Machine-learning estimates, not calculations

[ML-estimated r2SCAN+rVV10] AlB2-type YSi2(10-10) deposited on ScNiBi(110) (remark: this method failed a lab check: work of separation): interface separation energy = 1.8 J/m²
[ML-estimated r2SCAN+rVV10] Ni(100) deposited on Cr5B3(101): interface separation energy = 5.3 J/m²
[ML-estimated r2SCAN+rVV10] Pm-3n Mo3Ga(100) on P63/mcm Mn5Ge3(10-10): interface separation energy = 3.6 J/m²
[ML-estimated r2SCAN+rVV10] Nb3Te(110) deposited on Ti2AlN(0001): interface separation energy = 4.2 J/m²
[ML-estimated r2SCAN+rVV10] Cu3Ge(001) deposited on MnPt(110): interface separation energy = 2.9 J/m²
[ML-estimated r2SCAN+rVV10] LaTe(100) deposited on PrMg(110): interface separation energy = 1 J/m²
[ML-estimated r2SCAN+rVV10] LaP(100) deposited on BaZrO3(110): interface separation energy = 1.2 J/m²
[ML-estimated r2SCAN+rVV10] I4/mcm Mo2B(101) on Pnnm PtGe2(101): interface separation energy = 3.4 J/m²
[ML-estimated r2SCAN+rVV10] Mo5Si3(110) deposited on YbHg(111): interface separation energy = 2.4 J/m²
[ML-estimated r2SCAN+rVV10] PdSi(101) deposited on KBrO3(11-20) (remark: this method failed a lab check: work of separation): interface separation energy = 1.2 J/m²
[ML-estimated r2SCAN+rVV10] P-3m1 BaMg2Sb2(0001) on P4/nmm LiOH(001): interface separation energy = 0.5 J/m²
[ML-estimated r2SCAN+rVV10] V3Sb(110) deposited on Pt2Si(112): interface separation energy = 4.8 J/m²
[ML-estimated r2SCAN+rVV10] Fd-3m LaNi2(111) on Pm-3m ScAl3(111): interface separation energy = 2.2 J/m²